Q: What does ML-r2SCAN+U+rVV10 shifted to the HSE06 gap give for Cl₁₂Cs₄MoNaNi₂ (Fm3̄m, #225)?
A: The V_d is 24.8.